Learned estimates of DFT results for known or invented materials (not first-principles results):

crystal, method, remark, n-type SBH [eV]
ZnO (0001) covered by Mo2S3, ML-r²SCAN with HSE06 band edges, this method failed a lab check, -0.61
Zr5Ge3 on diamond(111), ML-r²SCAN with HSE06 band edges, this method failed a lab check, 4.00